Estimates, from a fitted model

Columns: ML-estimated energy of formation [eV/atom]; ML-estimated incompressibility [gigapascals]; ML-estimated thermal conductivity [W/(m K)]; ML-estimated atomic volume [Å³]
NaIn5Se8 = -0.72 32 1.4 28
BrFeO = -1.3 33 6.9 18.4
FeI3 = -0.30 13 1.1 36
RuBr4 = -0.39 12 1.4 29
ZrO2Si = -2.7 140 14 13.5
AsCl5 = -0.59 7.6 1.3 29
Mg3Sn6P4H6O22 = -2.0 43 1.8 12.6
LaPt13 = -0.19 230 29 16.7